| Crystal | Space group | Method | Bare plasma frequency ω<sub>pl</sub> [eV] |
|---|---|---|---|
| Sn<sub>20</sub>Ba<sub>8</sub>Ge<sub>9</sub>C<sub>3</sub> | Fm-3m | ML-DFT-r2SCAN | 1.54 |